Learned estimates of DFT results for real and hypothetical materials (not calculations):

Q: What does ML-PBEsol give for hexagonal NdNi3Ga2 (space group P6/mmm) (remark: 4f levels left out)?
A: The estimated band gap E<sub>g</sub> is 0.00 eV.

Task: estimate the ML-r²SCAN, quasi-harmonic to first order result for W<sub>2</sub>CoCu<sub>2</sub> (space group Immm).
Answer: α<sub>V</sub>/3 at room temperature (r2SCAN) 8.2 ppm/K

Q: What does ML-r²SCAN with HSE06's shift give for Ge<sub>88</sub>Si<sub>12</sub> glass (remark: a learned potential made the glass; this method failed a lab check)?
A: The estimated Tauc gap is 0.60 eV.

Q: What does ML-r2SCAN give for KNa<sub>3</sub>Pa<sub>4</sub>O<sub>12</sub> (space group Im-3)?
A: The ε<sub>inf</sub> is 4.03.

Q: What does ML-GW (G0W0@r²SCAN) give for KZnGa<sub>3</sub>P<sub>4</sub> (space group R3m)?
A: The estimated band gap E<sub>g</sub> is 1.62 eV.

Task: estimate the ML-r²SCAN+U result for SrCa<sub>7</sub>Th<sub>4</sub>Se<sub>2</sub>S<sub>14</sub>(100) (space group C2/c) (from the bulk band edges).
Answer: VBM depth below vacuum 5.50 eV

Task: estimate the ML-HSE06 result for a (100) slab of MnS (manganous sulfide) (space group P4<sub>2</sub>/mmc) (from the bulk band edges).
Answer: VBM depth below vacuum 6.49 eV

Task: estimate the ML-r2SCAN result for Ag2AuAsSe4 (space group I-4).
Answer: formation enthalpy -0.04 eV/atom

Task: estimate the ML model of a dielectric-dependent hybrid + SOC result for Ba0.5Pb0.5HfO3/LaSc0.75In0.25O3 on SrZr0.75Hf0.25O3(001) (remark: this method failed a lab check).
Answer: conduction band offset ΔE<sub>c</sub> (positive if lower in Ba<sub>0.5</sub>Pb<sub>0.5</sub>HfO<sub>3</sub>) 1.67 eV

Q: What does ML-r2SCAN give for CdAl<sub>4</sub>P<sub>4</sub>S (space group I-4) (temperature: 300)?
A: The mean κ<sub>lat</sub> at room temperature with no phonon–isotope scattering (r2SCAN phonon BTE) is 14.1 W/m-K.

Task: estimate the ML-r2SCAN result for the (011) surface of BaCdSc4O8 (space group Imm2).
Answer: surface energy γ 1.18 J/m2

Q: What does ML-r2SCAN give for PtCuSi<sub>2</sub> (space group P2<sub>1</sub>/m)?
A: The formation enthalpy is -0.34 eV/atom.

Task: estimate the ML-r2SCAN result for Re<sub>5</sub>Ga<sub>3</sub>(001) (space group P4/nmm).
Answer: work function φ 3.84 eV

Q: What does ML-r2SCAN give for a largely disordered BaLa electrode on a-ZrO<sub>2</sub>, with 4.5 interfacial O atoms per nm² (remark: a learned potential made the glass; this method failed a lab check)?
A: The effective gate work function φ<sub>m</sub>,eff is 3.44 eV.

Q: What does ML-r2SCAN give for ZrCuNi<sub>6</sub>Pd<sub>15</sub>Pt<sub>6</sub> (space group Pm)?
A: The unscreened plasma frequency is 3.63 eV.

Task: estimate the ML-r2SCAN result for Cu2CdGeS4 (space group Pmn21).
Answer: hole effective mass m<sub>h</sub>* 1.00 m₀